{"formula": "Ca2GaN", "sg": "Cmcm", "case": "(111) surface plane", "xc": "ML-DFT (r2SCAN)", "surface formation energy [J/m^2]": 0.67}
{"formula": "In2SnBi", "sg": "Pmmn", "case": "(111) surface plane", "xc": "ML-r²SCAN+rVV10", "surface formation energy [J/m^2]": 0.56}
{"formula": "MgCd3As3", "sg": "Imm2", "case": "(011) surface plane", "xc": "ML-DFT (r2SCAN)", "surface formation energy [J/m^2]": 0.45}
{"formula": "Hf12Al3Sn", "sg": "P4/mmm", "case": "(112) surface plane", "xc": "ML-DFT (r2SCAN)", "surface formation energy [J/m^2]": 1.86}
{"formula": "PAsTeSe2", "sg": "R3m", "case": "(0001) surface plane", "xc": "ML-r²SCAN+rVV10", "surface formation energy [J/m^2]": 0.19}
{"formula": "FeNb2O7", "sg": "P2/c", "case": "(11-1) surface plane", "xc": "ML-r²SCAN+rVV10", "surface formation energy [J/m^2]": 0.79}
{"formula": "Ba4SiSe2", "sg": "I-42d", "case": "(001) surface plane", "xc": "ML-DFT (r2SCAN)", "surface formation energy [J/m^2]": 0.46}
{"formula": "RaCo(SeO4)2", "sg": "Pbam", "case": "(100) surface plane", "xc": "ML-r²SCAN+U", "surface formation energy [J/m^2]": 0.48}
{"formula": "La3Zr2Sn3", "sg": "P6_3/mcm", "case": "(10-10) surface plane", "xc": "ML-DFT (r2SCAN)", "surface formation energy [J/m^2]": 1.01}
{"formula": "U4Pt11Ga20", "sg": "C2/m", "case": "(010) surface plane", "xc": "ML-DFT (r2SCAN)", "surface formation energy [J/m^2]": 1.31}
{"formula": "Ba7Zn16SiSb16", "sg": "C2/m", "case": "(10-1) surface plane", "xc": "ML-DFT (r2SCAN)", "surface formation energy [J/m^2]": 0.40}
{"formula": "zinc metal", "sg": "I4/mmm", "case": "(001) surface plane", "xc": "ML-DFT (r2SCAN)", "surface formation energy [J/m^2]": 0.61}
{"formula": "IrAsSe", "sg": "P2_13", "case": "(100) surface plane", "xc": "ML-r²SCAN+rVV10", "surface formation energy [J/m^2]": 1.67}
{"formula": "Zn3PI3", "sg": "Pm", "case": "(001) surface", "xc": "ML-r²SCAN+rVV10", "surface formation energy [J/m^2]": 0.30}
{"formula": "YNiAuSi2", "sg": "I-4m2", "case": "(100) surface plane", "xc": "ML-DFT (r2SCAN)", "surface formation energy [J/m^2]": 1.46}
{"formula": "CsKAu4P2", "sg": "I-4m2", "case": "(100) surface plane", "xc": "ML-r²SCAN+rVV10", "surface formation energy [J/m^2]": 0.56}